Machine-learning estimates, not calculations

crystal & case & functional & binding energy for E_F pinned at mid-gap [eV] \\
\hline
polar orthorhombic HfO2 & Mg occupying one Hf site next to the Lu-on-Hf substitution & ML-predicted HSE06 & -0.27 \\